Values estimated by a neural network for real and hypothetical materials (not calculations):

At the ML-r2SCAN+U level, triclinic Ti2NiMgO6 (P-1) shows a largest phonon frequency in the Brillouin zone of 830 cm^-1.

According to ML-r2SCAN, trigonal Be2MgP2 (P-3m1) has a largest phonon frequency in the Brillouin zone of 607 cm^-1.

According to ML-r2SCAN+rVV10, orthorhombic CuYBaSe3 (Pnma) has a largest phonon frequency in the Brillouin zone of 225 cm^-1.

According to ML-r2SCAN+rVV10, rhombohedral Ba12GeTe9S7 (R-3) has a largest phonon frequency in the Brillouin zone of 275 cm^-1.

At the ML-r2SCAN level, orthorhombic V3Ta2Li12K8N15 (Ibca) shows a largest phonon frequency in the Brillouin zone of 916 cm^-1.

At the ML-r2SCAN level, Bi2TiO5 (Pnma) shows a largest phonon frequency in the Brillouin zone of 873 cm^-1.

At the ML-r2SCAN+rVV10 level, monoclinic C6H6N4O2 (P2_1/c) shows a largest phonon frequency in the Brillouin zone of 3439 cm^-1.

At the ML-r2SCAN+rVV10 level, orthorhombic MoO2F2 (Cmcm) shows a largest phonon frequency in the Brillouin zone of 1050 cm^-1.

According to ML-r2SCAN, NaInGeS4 (I-4) has a largest phonon frequency in the Brillouin zone of 409 cm^-1.

According to ML-r2SCAN+U, triclinic Bi2HgS4O4 (P1) has a largest phonon frequency in the Brillouin zone of 858 cm^-1.

At the ML-r2SCAN level, monoclinic Rh3Li2NaF12 (C2/m) shows a largest phonon frequency in the Brillouin zone of 650 cm^-1.

At the ML-r2SCAN+U level, monoclinic Zn6Rb5K5O24F2 (P2_1/c) shows a largest phonon frequency in the Brillouin zone of 1081 cm^-1.

According to ML-r2SCAN, orthorhombic AuY (Cmcm) has a largest phonon frequency in the Brillouin zone of 163 cm^-1.

At the ML-r2SCAN level, tetragonal Ni2BaP2 (I4/mmm) shows a largest phonon frequency in the Brillouin zone of 351 cm^-1.

According to ML-r2SCAN, orthorhombic CaLiBr5 (Pnma) has a largest phonon frequency in the Brillouin zone of 336 cm^-1.

According to ML-r2SCAN+rVV10, Ba2La3Ga3Se13S2 (R3m) has a largest phonon frequency in the Brillouin zone of 358 cm^-1.

At the ML-r2SCAN level, monoclinic Ru3Mn5Ti4O22 (P2) shows a largest phonon frequency in the Brillouin zone of 761 cm^-1.

At the ML-r2SCAN level, cubic Ca3SnF8 (Pm-3m) shows a largest phonon frequency in the Brillouin zone of 442 cm^-1.

At the ML-r2SCAN level, tetragonal Ca2LaPN4 (I-42m) shows a largest phonon frequency in the Brillouin zone of 945 cm^-1.

According to ML-r2SCAN+rVV10, orthorhombic VIn2SbTe5 (Pnma) has a largest phonon frequency in the Brillouin zone of 224 cm^-1.

At the ML-r2SCAN level, rhombohedral TiMgO3 (R3) shows a largest phonon frequency in the Brillouin zone of 791 cm^-1.

At the ML-r2SCAN level, cubic Mn (Pm-3n) shows a largest phonon frequency in the Brillouin zone of 298 cm^-1.

According to ML-r2SCAN, triclinic CuGeO3Mg (P-1) has a largest phonon frequency in the Brillouin zone of 806 cm^-1.

According to ML-r2SCAN+rVV10, orthorhombic SnK2As2 (Ibam) has a largest phonon frequency in the Brillouin zone of 239 cm^-1.